compound; theory; remark; n-type Schottky barrier height [eV]
monolayer TiS3 on Rh(100); ML-r2SCAN+rVV10 with HSE06 band edges; this method failed a lab check; 0.12
1L-ZrSe2/W(111); ML-r2SCAN+rVV10 with HSE06 band edges; this method failed a lab check; 0.34